Machine-learning estimates, not calculations

At the ML-r2SCAN+rVV10 level, tetragonal MnPd(110) on top of body-centered cubic Ta(100) shows an ideal work of separation (W<sub>sep</sub>) of 3.78 J/m2.

According to ML-r2SCAN+rVV10, R-3m Ti5Al2C3(0001) on I4/mmm Pt2Si(100) has an ideal work of separation (W<sub>sep</sub>) of 4.59 J/m2.

According to ML-r2SCAN+rVV10, R-3m Ba2PCl(01-12) on Fm-3m Li2Te(111) has an ideal work of separation (W<sub>sep</sub>) of 0.73 J/m2.

At the ML-r2SCAN+rVV10 level, C54-structured TiSi<sub>2</sub>(010) with a RuAl(110) overlayer (remark: this method has passed no lab check, and failed one on pairs that react) shows a separation work of 4.33 J/m2.

At the ML-r2SCAN+rVV10 level, Pm-3m VIr3(111) on Fm-3m Pd(111) shows an ideal work of separation (W<sub>sep</sub>) of 4.94 J/m2.

According to ML-r2SCAN+rVV10, tetragonal ZnSiAs<sub>2</sub>(101) on top of tetragonal CuInS<sub>2</sub>(101) has an ideal work of separation (W<sub>sep</sub>) of 0.91 J/m2.

According to ML-r2SCAN+rVV10, RuAl(110) on TiO2(110) (rutile structure) (remark: this method failed a lab check: a work of adhesion's change between two substrates) has a separation work of 1.64 J/m2.

At the ML-r2SCAN+rVV10 level, Pnnm CuSe2(001) on P63/mmc Hf(10-10) shows an ideal work of separation (W<sub>sep</sub>) of 3.91 J/m2.

At the ML-r2SCAN+rVV10 level, P-Ti<sub>3</sub>AlC(110) on top of cubic Ir<sub>3</sub>Ge<sub>7</sub>(110) shows an ideal work of separation (W<sub>sep</sub>) of 4.03 J/m2.

According to ML-r2SCAN+rVV10, hexagonal Pt<sub>2</sub>Si<sub>3</sub>(0001) on top of FeB-type ZrGe(001) has an ideal work of separation (W<sub>sep</sub>) of 2.51 J/m2.

At the ML-r2SCAN+rVV10 level, pyrite-type PdSb<sub>2</sub>(110) on top of antifluorite Na<sub>2</sub>O(110) (remark: this method failed a lab check: work of separation) shows an ideal work of separation (W<sub>sep</sub>) of 0.97 J/m2.

According to ML-r2SCAN+rVV10, tetragonal MoO<sub>2</sub>(001) on top of CsCl-type TbMg(100) has an ideal work of separation (W<sub>sep</sub>) of 3.82 J/m2.

According to ML-r2SCAN+rVV10, Fm-3m Ag(100) on P63/mmc Re(10-10) has an ideal work of separation (W<sub>sep</sub>) of 3.32 J/m2.

According to ML-r2SCAN+rVV10, tetragonal Nb<sub>4</sub>O<sub>5</sub>(100) on top of orthorhombic MgSiN<sub>2</sub>(100) (remark: this method failed a lab check: work of separation) has an ideal work of separation (W<sub>sep</sub>) of 2.96 J/m2.

At the ML-r2SCAN+rVV10 level, Re(0001) on BN(110) (zinc blende structure) (remark: this method failed its lab check) shows a separation work of 2.41 J/m2.

At the ML-r2SCAN+rVV10 level, tetragonal Mo<sub>2</sub>B(101) on top of tetragonal Mn<sub>2</sub>Au(110) shows an ideal work of separation (W<sub>sep</sub>) of 3.47 J/m2.

At the ML-r2SCAN+rVV10 level, orthorhombic AgCuS(001) on top of cubic Xe(111) shows an ideal work of separation (W<sub>sep</sub>) of 0.18 J/m2.

At the ML-r2SCAN+rVV10 level, P2/c ZnWO4(110) on Fm-3m ThO2(111) shows an ideal work of separation (W<sub>sep</sub>) of 1.27 J/m2.

At the ML-r2SCAN+rVV10 level, cubic TlBr(110) on top of cubic MgTe<sub>2</sub>(110) shows an ideal work of separation (W<sub>sep</sub>) of 0.59 J/m2.

According to ML-r2SCAN+rVV10, yellow TlI(010) on top of rhombohedral AlF<sub>3</sub>(01-12) has an ideal work of separation (W<sub>sep</sub>) of 0.24 J/m2.

At the ML-r2SCAN+rVV10 level, orthorhombic Ca<sub>2</sub>SnO<sub>4</sub>(010) on top of mullite-type Bi<sub>2</sub>Al<sub>4</sub>O<sub>9</sub>(100) shows an ideal work of separation (W<sub>sep</sub>) of 1.48 J/m2.

According to ML-r2SCAN+rVV10, P63/mmc Os(10-11) on I4/mmm Hf3Te2(001) has an ideal work of separation (W<sub>sep</sub>) of 1.55 J/m2.

According to ML-r2SCAN+rVV10, C2/m NbAs2(001) on I4/mcm Mo5Si3(100) has an ideal work of separation (W<sub>sep</sub>) of 3.86 J/m2.

At the ML-r2SCAN+rVV10 level, α-Co<sub>2</sub>Si(001) on top of orthorhombic Si<sub>2</sub>N<sub>2</sub>O(100) (remark: this method failed a lab check: work of separation) shows an ideal work of separation (W<sub>sep</sub>) of 2.57 J/m2.